Values estimated by a neural network for real and hypothetical materials (not first-principles results)

Within ML-DFT (r2SCAN), monoclinic TaRhZn (#6) (remark: without LO-TO splitting) is found to have a highest optical phonon frequency at Γ of 241 cm⁻¹. orthorhombic LiCuInI3 (#63) was studied in ML-DFT (r2SCAN) (remark: without LO-TO splitting), where its highest optical phonon frequency at Γ equals 281 cm⁻¹. triclinic BaCaAl6Te17 (#2) was studied in ML-r²SCAN+rVV10 (remark: without LO-TO splitting), where its highest optical phonon frequency at Γ equals 362 cm⁻¹. Within ML-r²SCANh, trigonal LiLuTe2 (#156) (remark: without LO-TO splitting) is found to have a highest optical phonon frequency at Γ of 286 cm⁻¹. Within ML-r²SCAN+rVV10, monoclinic MgZn2Te3 (#9) (remark: without LO-TO splitting) is found to have a highest optical phonon frequency at Γ of 261 cm⁻¹. Within ML-r²SCAN+rVV10, tetragonal LiCePuAgS4 (#121) (remark: without LO-TO splitting) is found to have a highest optical phonon frequency at Γ of 347 cm⁻¹. tetragonal FeCuO4 (#109) was studied in ML-r²SCAN+U (remark: without LO-TO splitting), where its highest optical phonon frequency at Γ equals 722 cm⁻¹. CuNiPuO6 (P42nm) was studied in ML-r²SCAN+U (remark: without LO-TO splitting), where its highest optical phonon frequency at Γ equals 701 cm⁻¹. rhombohedral PbIr(CO3)2 (#148) was studied in ML-r²SCAN+U (remark: without LO-TO splitting), where its highest optical phonon frequency at Γ equals 1430 cm⁻¹. monoclinic Ba2AlGeSb (#11) was studied in ML-r²SCAN+rVV10 (remark: without LO-TO splitting), where its highest optical phonon frequency at Γ equals 353 cm⁻¹. Mg4HgS5 (Cmc21) was studied in ML-r²SCAN+rVV10 (remark: without LO-TO splitting), where its highest optical phonon frequency at Γ equals 380 cm⁻¹. Within ML-DFT (r2SCAN), Tb3Pd3Ga8 (Cmcm) (remark: without LO-TO splitting) is found to have a highest optical phonon frequency at Γ of 235 cm⁻¹. ZnIn2O4 (Fd-3m) was studied in ML-PBE0 (remark: without LO-TO splitting), where its highest optical phonon frequency at Γ equals 611 cm⁻¹. Within ML-DFT (r2SCAN), monoclinic Sr2PbIrO6 (#12) (remark: without LO-TO splitting) is found to have a highest optical phonon frequency at Γ of 676 cm⁻¹. Within ML-DFT (r2SCAN), cubic Cr6ZnIn (#200) (remark: without LO-TO splitting) is found to have a highest optical phonon frequency at Γ of 266 cm⁻¹. monoclinic CdNiP2O7 (#5) was studied in ML-r²SCAN+U (remark: without LO-TO splitting), where its highest optical phonon frequency at Γ equals 1152 cm⁻¹. TiTeO4 (Pna21) was studied in ML-r²SCANh (remark: without LO-TO splitting), where its highest optical phonon frequency at Γ equals 854 cm⁻¹. triclinic SnH8C9S6 (#2) was studied in ML-r²SCAN+rVV10 (remark: without LO-TO splitting), where its highest optical phonon frequency at Γ equals 3130 cm⁻¹. orthorhombic Na3Sr2AsO6 (#70) was studied in ML-PBE0 (remark: without LO-TO splitting), where its highest optical phonon frequency at Γ equals 638 cm⁻¹. tetragonal CuScSe2 (#122) was studied in ML-HSE06+D3 (remark: without LO-TO splitting), where its highest optical phonon frequency at Γ equals 287 cm⁻¹. Within ML-r²SCAN+rVV10, monoclinic C7Cl6FAlO4 (#15) (remark: without LO-TO splitting) is found to have a highest optical phonon frequency at Γ of 1736 cm⁻¹. triclinic Zn7In2Pb25Se10S24 (#2) was studied in ML-r²SCAN+rVV10 (remark: without LO-TO splitting), where its highest optical phonon frequency at Γ equals 288 cm⁻¹. Within ML-DFT (r2SCAN), GaCr(BO3)2 (R-3) (remark: without LO-TO splitting) is found to have a highest optical phonon frequency at Γ of 1257 cm⁻¹. Within ML-DFT (r2SCAN), tetragonal PrCrSbO (#129) (remark: without LO-TO splitting) is found to have a highest optical phonon frequency at Γ of 418 cm⁻¹. KZrVF7 (Pnna) was studied in ML-r²SCAN+U+rVV10 (remark: without LO-TO splitting), where its highest optical phonon frequency at Γ equals 611 cm⁻¹. Within ML-DFT (r2SCAN), BaZn2F6 (P-31m) (remark: without LO-TO splitting) is found to have a highest optical phonon frequency at Γ of 440 cm⁻¹. Within ML-r²SCAN+rVV10, Rb6InGaP4 (Ibam) (remark: without LO-TO splitting) is found to have a highest optical phonon frequency at Γ of 303 cm⁻¹. trigonal BaAuNbO6 (#149) was studied in ML-DFT (r2SCAN) (remark: without LO-TO splitting), where its highest optical phonon frequency at Γ equals 713 cm⁻¹. monoclinic Ba2V3O9 (#4) was studied in ML-r²SCAN+U (remark: without LO-TO splitting), where its highest optical phonon frequency at Γ equals 952 cm⁻¹. rhombohedral LuZnO2 (#166) was studied in ML-r²SCANh (remark: without LO-TO splitting), where its highest optical phonon frequency at Γ equals 652 cm⁻¹. Within ML-DFT (r2SCAN), hexagonal Mg2BeBN3 (#194) (remark: without LO-TO splitting) is found to have a highest optical phonon frequency at Γ of 1844 cm⁻¹. Within ML-r²SCANh, monoclinic Ra4Zr3Ru3O16 (#4) (remark: without LO-TO splitting) is found to have a highest optical phonon frequency at Γ of 785 cm⁻¹.